| Formula | Symmetry | Theory | Result |
|---|---|---|---|
| orthorhombic ScPtAl | Cmcm, no. 63 | ML-r2SCAN | room-temperature resistivity 26.6 μΩ cm |
| rhombohedral LiScSe2 | R-3m, no. 166 | ML-r2SCAN | electronic dielectric constant 6.96 |